# Surrogate-model predictions for real and hypothetical materials (not first-principles results)

## La$_{3}$Sn$_{7}$/BeTe(110) Schottky junction
ML-DFT-r2SCAN results
specific interfacial energy: -0.33 J m-2